README: all listed values are machine-learned estimates of what the stated method would give and should not be cited as calculations or measurements. Some random noise has been added.

For Zr_{In}-Au_{In} in CuAu-I ordered GaInAs2 (ordered alloy), ML-HSE06 gives the binding energy of the complex for neutral pair from neutral constituents (energy released on pairing) as 0.8 eV.
The predicted pairing energy (positive if bound) for neutral defects for a defect pair of substitutional hydrogen on the arsenic site and substitutional gold on the gallium site in GaAs, using ML-HSE06, is 1.2 eV.
For the binding energy of the complex for neutral defects (positive means attraction) of the H-H pair (H_O–H_O) in cuprite (red copper oxide), ML-HSE06 yields about -0.1 eV.
For Ga on Zn's site next to interstitial B in zinc-blende ZnS (F-43m), we find the ML-HSE06 Eb for neutral defects (positive if bound) to be 1.4 eV.
For reference, the ML-HSE06 E_bind (neutral pair from neutral constituents, positive if bound) for the hydrogen–platinum complex (H_N–Pt_B) in h-BN is 6.91 eV.
In this work, the pairing energy for neutral pair from neutral constituents (positive = bound) for Bi on Ti's site next to Ga on Ti's site in anatase TiO2 (I41/amd) at the ML-HSE06 level is 2.8 eV.
When a Fe–Ta defect pair (Fe_i–Ta_i) in GaN is treated with ML-HSE06, the E_b (neutral defects, energy cost of separating the pair) is 1.7 eV.
We consider the Na–Al complex (Na_Al–Al_i) in rhombohedral perovskite lanthanum aluminium oxide, for which the ML-HSE06 binding energy (positive if they attract) (between neutral defects) is 6.27 eV.
According to ML-HSE06, the complex binding energy (positive = bound) for neutral pair from neutral constituents for the Sc_{Al}–Cl_{i} pair in wurtzite aluminum nitride (P63mc, hexagonal) equals 1.3 eV.
ML-HSE06 binding energy E$_{b}$ (neutral defects, energy released on pairing) for Ga on the Al site complexed with Cr at an interstitial site in B3 AlAs: 0.5 eV.
Density functional theory with ML-HSE06 puts the pair dissociation energy (energy needed to split the neutral pair into isolated neutral defects) for 1L-MoTe2 with a single selenium atom replacing Mo sitting right next to an added ruthenium atom on top of the layer at 2.3 eV.
For the complex formed by B replacing Mo and the S vacancy in 2H-MoS₂ (P6₃/mmc), the ML-HSE06 binding energy (positive if they attract) (between neutral defects) is 2.2 eV.
The binding energy (positive if they attract) (between neutral defects) for Ru on W's site next to interstitial Pd in 2H-WSe2 (P63/mmc), according to ML-HSE06, is 1.2 eV.
Entry for a P substitutional on O adjacent to a Sn substitutional on Hf in zircon-type HfSiO4: ML-HSE06 binding energy for neutral pair from neutral constituents (> 0 is attractive) = 0.56 eV.
The binding energy of the complex for neutral defects (positive if bound) that ML-HSE06 assigns to Li on Hf's site next to Pt on Hf's site in HfZrO4 (Pc, an ordered alloy) is 0.9 eV.
Estimated pairing energy (neutral pair from neutral constituents, isolated defects minus complex) for a complex of nitrogen incorporated on the tellurium sublattice and nickel in an interstitial position (N$_\text{Te}$–Ni$_\text{i}$) in CdTe (cadmium telluride) (ML-HSE06): 1.9 eV.
With ML-HSE06, the binding energy (positive if they attract) (between neutral defects) for Fe replacing Hf next to an interstitial B atom in ordered Hf0.5Zr0.5O2 (Pc, No. 7, an ordered alloy) is 6.1 eV.
Note on the Ag_i–Na_Si complex in zircon-type hafnium(IV) silicate: binding energy (positive if they attract) (between neutral defects) with ML-HSE06 is 7.6 eV.
